Surrogate-model predictions

* 4H-SiC, Mg on Si's site next to interstitial F: ML-HSE06 (remark: shallow levels aren't counted) position of the +1/0 level above the VBM 0.52 eV